These calculated values have been blurred a little, so none is exact.

The value we adopt for the approximate HSE06 hybrid DFT migration barrier in all three dimensions of interstitial La (La_i) diffusion in 3C-silicon carbide (charge state +3) is about 3.34 eV.
According to approximate HSE06 hybrid DFT, the binding energy of the complex (> 0 is attractive) for N_O′ + Si_Hf^{×} -> (N_O–Si_Hf)′ for a N-on-O substitution next to a Si-on-Hf substitution (N_O–Si_Hf) in m-hafnium oxide equals about 0.8 eV.
For the segregation energy from bulk GaAs for Si in place of Al or Ga at the interface of Al0.5Ga0.5As on GaAs(001) (0.78×10¹⁴ per cm²), the approximate r2SCAN meta-GGA value is about -0.05 eV.
Within approximate HSE06 + SOC, the valence band offset of GaN with respect to Al0.3125Ga0.6875N for the GaN/AlGaN (Al fraction 0.3125) interface, coherently strained to (0001)-oriented Al0.3125Ga0.6875N (remark: this method failed a lab check: barrier for holes) comes to 0.20 eV.
For the binding energy of the solute-vacancy pair (positive when bound) of diffusion of the Au_Ni-V_Ni complex in fcc nickel, approximate r2SCAN meta-GGA yields 0.3 eV.
For the binding energy of the complex (> 0 is attractive) for Si_N^{•} + Ti_Si′ -> (Si_N–Ti_Si)^{×} for antisite Si on the N sublattice next to a Ti-on-Si substitution (Si_N–Ti_Si) in beta-silicon nitride, the approximate r2SCAN meta-GGA value is about 1.8 eV.
The approximate r2SCAN meta-GGA value of the E(0/-2) - E_VBM for an O-on-P substitution next to a Si-on-Ga substitution (O_P–Si_Ga) in zincblende gallium phosphide (remark: O_P–Si_Ga(-2) has rearranged away from the named sites) is about 1.75 eV.
Question: For Mo in Co at 400 K, what is the grain boundary segregation energy for the lowest-energy site in approximate r2SCAN meta-GGA? Answer: about -0.74 eV.
If you need the n-type SBH for Si(110) covered by Ti2AlN (remark: this method failed its lab check), approximate r2SCAN with HSE06 band edges gives about 0.24 eV.
Based on approximate r2SCAN+rVV10, the work of separation (WoS) for rhombohedral CuGaO2(01-12) deposited on rock-salt MgO(100) is estimated at 1.47 J m⁻².
In the case of crystalline AlCr on top of a-ZrO2, with 4.5 O/nm² at the interface (remark: a learned potential made the glass), the unrelaxed W_sep from approximate r2SCAN meta-GGA is 3.10 J m⁻².
With exchange and correlation described by approximate HSE06 + SOC, the valence band offset of AlN with respect to Al0.5Ga0.5N for AlN/Al0.5Ga0.5N on Al0.5Ga0.5N(10−10) (remark: this method failed a lab check: barrier for holes) is -0.3 eV.
For the valence band offset of RbF with respect to BP for the cubic RbF(100)/cubic BP(100) interface, the approximate r2SCAN+rVV10 with HSE06 band edges value is about -2.23 eV.
As for a substitutional In atom next to a substitutional Se atom (In_Si–Se_Si) in c-silicon, the relative energy of the most stable configuration found at 4.52 Å separation (q = +1, closest pair set to zero) with approximate r2SCAN meta-GGA comes out at about 1.14 eV.
Approximate HSE06 + SOC puts the change in electron Schottky barrier height for substitutional S on Si site 2 (1 Ti and 4 Si neighbors) in layer 1 of the a-Ti0.33Si0.67/Si interface (sample 3) at -0.45 eV.
This section concerns an interstitial oxygen impurity at the film-substrate interface of GaAs on Ge(110) (1.46×10¹⁴ cm⁻²), whose band offset shift (GaAs − Ge) in approximate HSE06 hybrid DFT is 0.0 eV.
For B for Si in plane 5 (site 2, with 4 Si as neighbours) at a contact of amorphous Ti0.50Si0.50 on Si, sample 20, the E_seg relative to the bulk at the approximate HSE06 + SOC level of theory is about -0.23 eV.
